Learned estimates of DFT results for materials that may not exist (not first-principles results).

[ML-r2SCAN with HSE06 band edges] Cu2InLuO4 in P6_3cm, substitutional Ce on the Lu site (CeLu) (remark: further charges may be stable): charge-state transition level (+/0) referenced to the VBM = 1.4 eV
[ML-r2SCAN with HSE06 band edges] Mg2O7V2 in C2/m, substitutional Mo on the vanadium site (Mo_V) (remark: further charges may be stable): charge-state transition level (+/0) referenced to the VBM = 3.3 eV
[ML-r2SCAN with HSE06 band edges] Mg2O7Ta2 in C2/m, interstitial O (O_i) (remark: further charges may be stable): charge-state transition level (+/0) referenced to the VBM = 1.2 eV
[ML-hybrid DFT (HSE06)] double perovskite MgNd2O6Ti, Ti-site vacancy (VTi) (remark: further charges may be stable; 4f levels left out): charge-state transition level (+/0) referenced to the VBM = 1.3 eV
[ML-r2SCAN with HSE06 band edges] CaNb(BO3)2 in R-3, Si on B's site (remark: further charges may be stable): charge-state transition level (+/0) referenced to the VBM = 1.3 eV
[ML-hybrid DFT (HSE06)] Ca2O4Zr in Pbam, substitutional vanadium on the Zr site (remark: further charges may be stable): charge-state transition level (+/0) referenced to the VBM = 1.9 eV
[ML-hybrid DFT (HSE06)] Sr2TiO4 in I4/mmm, interstitial Sr (remark: further charges may be stable): charge-state transition level (+/0) referenced to the VBM = 3.6 eV
[ML-r2SCAN+rVV10 with HSE06 band edges] AgIn2PTe2 in I-4m2, In on the Ag site (InAg) (remark: further charges may be stable): charge-state transition level (+/0) referenced to the VBM = 0.7 eV
[ML-r2SCAN with HSE06 band edges] N2SnSr in Pna2_1, substitutional Pt on the Sr site (PtSr) (remark: further charges may be stable): charge-state transition level (+/0) referenced to the VBM = 0.9 eV
[ML-hybrid DFT (HSE06)] Ca3ZrSi2O9 in P21/c, F on O's site (remark: further charges may be stable): charge-state transition level (+/0) referenced to the VBM = 5.4 eV
[ML-r2SCAN with HSE06 band edges] CdPSTl in R3m, substitutional In on the Cd site (InCd) (remark: further charges may be stable): charge-state transition level (+/0) referenced to the VBM = 0.9 eV
[ML-r2SCAN with HSE06 band edges] Mg3ZnO4 in Pmmm, C on O's site (remark: further charges may be stable): charge-state transition level (+/0) referenced to the VBM = 1.9 eV
[ML-r2SCAN with HSE06 band edges] Al2CaO4 in P6_3, substitutional Pt on the Al site (PtAl) (remark: further charges may be stable): charge-state transition level (+/0) referenced to the VBM = 2.8 eV
[ML-r2SCAN with HSE06 band edges] O2Si in P4_2/mnm, substitutional F on the O site (FO) (remark: further charges may be stable): charge-state transition level (+/0) referenced to the VBM = 6.5 eV
[ML-DD-RSH-CAM] MgS in Fm-3m, interstitial Mg (Mg_i) (remark: further charges may be stable): charge-state transition level (+/0) referenced to the VBM = 4.1 eV
[ML-hybrid DFT (HSE06)] ZnS in R3m, interstitial Zn (remark: further charges may be stable): charge-state transition level (+/0) referenced to the VBM = 2.4 eV
[ML-hybrid DFT (HSE06)] CaAs2O6 in P-31m, interstitial As (remark: further charges may be stable): charge-state transition level (+/0) referenced to the VBM = 4.8 eV
[ML-hybrid DFT (HSE06)] ordered Cd0.75Zn0.25S in P-43m, substitutional Ge on the Zn site (GeZn) (remark: further charges may be stable): charge-state transition level (+/0) referenced to the VBM = 1.6 eV
[ML-r2SCAN+rVV10 with HSE06 band edges] InS3Sb in Pnma, substitutional Sn on the In site (SnIn) (remark: further charges may be stable): charge-state transition level (+/0) referenced to the VBM = 1.6 eV
[ML-r2SCAN+rVV10 with HSE06 band edges] Cu2S4W in I-42m, substitutional Co on the Cu site (CoCu) (remark: further charges may be stable): charge-state transition level (+/0) referenced to the VBM = 0.4 eV
[ML-hybrid DFT (HSE06)] Ba2GaGeN in P21/m, interstitial H (remark: further charges may be stable): charge-state transition level (+/0) referenced to the VBM = 0.4 eV
[ML-r2SCAN+rVV10 with HSE06 band edges] LiAlSi2As4 in I-4, Pd on Li's site (remark: further charges may be stable): charge-state transition level (+/0) referenced to the VBM = 0.5 eV
[ML-r2SCAN+rVV10 with HSE06 band edges] BrPaTe4 in P-1, Br-site vacancy (VBr) (remark: further charges may be stable): charge-state transition level (+/0) referenced to the VBM = 0.6 eV
[ML-r2SCAN with HSE06 band edges] ordered Cd0.5Zn0.5GeP2 in I-4, substitutional O on the P site (OP) (remark: further charges may be stable): charge-state transition level (+/0) referenced to the VBM = 0.7 eV